Surrogate-model predictions

crystal & space group & case & functional & migration barrier [eV] \\
\hline
rhombohedral lithium tantalate & #161 & interstitial Ar (Ar$_{i}$) diffusion, neutral & ML-r²SCAN & 0.95 \\